Surrogate-model predictions

cubic CuCl (100) deposited on cubic BaF2 (111) by ML-predicted r2SCAN+rVV10 -> work of separation 0.4 J/m²
anti-ThCr2Si2-type Gd2BiO2 (103) deposited on antifluorite Mg2Si (111) by ML-predicted r2SCAN+rVV10 (remark: this method failed a lab check: work of separation) -> work of separation 1.02 J/m²
cubic CsCl (110) deposited on orthorhombic InS (100) by ML-predicted r2SCAN+rVV10 -> work of separation 0.24 J/m²
Pm-3m BaMoO3(110) on I4/mcm Ta5Ge3(110) by ML-predicted r2SCAN+rVV10 -> work of separation 2.63 J/m²